Example 2.3. YPb2F9 has an ML-estimated Debye temperature θ_D of 462 kelvins.
Example 2.3. GdC3W has an ML-estimated Debye temperature θ_D of 393 kelvins.